1. Ba5Sb2O10 (C222, No. 21): ML-DFT-r2SCAN mean lattice thermal conductivity with one isotope of each element at 300 K by the Boltzmann equation in r2SCAN 0.87 W/(m K)
2. a-HfO2 with a Sr3Hf metal gate: ML-DFT-r2SCAN (remark: a learned potential made the glass; this method failed a lab check) effective work function 3.24 eV
3. TbSn3Bi5 (P3m1): ML-DFT-HSE06 (remark: 4f levels left out) predicted band gap 0.00 eV
4. Sr2(O2)F2 (C2/m), (110) surface, from the bulk band edges: ML-DFT-r2SCAN ionization potential 4.86 eV
5. SiO2/HfO2 (amorphous, oxide dipole layer with Sc/Ge = 50/50): ML-DFT-r2SCAN (remark: a learned potential made the glass; this method failed a lab check; the HfO2 is largely crystalline) threshold shift -0.084 V
6. P-3m1 MgO2H2(0001) on P63/mmc BN(0001): ML-r2SCAN+rVV10 with HSE06 band edges valence offset (film less substrate) 0.91 eV
7. Rb2S3 (rubidium trisulfide) (Cmc21, No. 36), evaluated at temperature T = 300 K: ML-r2SCAN+rVV10 isotopically pure lattice thermal conductivity 0.86 W/(m K)
8. Cs4PdAuI5Cl (Imm2, No. 44): ML-DFT-r2SCAN shear modulus 4.45 GPa